Machine-learning estimates (not simulated directly).

Compound; Space group; Case; Theory; Result
NaCa4As3O12; P21/c, monoclinic; -; ML-r²SCAN; effective mass (holes) 13 m₀
CaCr6Fe3Co2O16; C2/c; at 300 K; ML-r2SCAN+U; lattice contribution to thermal conductivity in the isotopically pure limit 9 W/m-K
rubidium uranium tantalum oxide (Rb2U3TaO12); C2/m, monoclinic; (4 0 1) surface; ML-r2SCAN+U+rVV10; VBM depth below vacuum 4.7 eV
Ca-Ir-Cu compound Ca3IrCu; Pmmn, orthorhombic; Ir–Cu exchange defect, charge: 0; ML-r²SCAN; antisite pair formation energy (nearby sites) 0.5 eV